ML-r2SCAN meta-GGA predicts that LaMg2TaO6 (space group P21, monoclinic) has a mh* of 4.7 m0.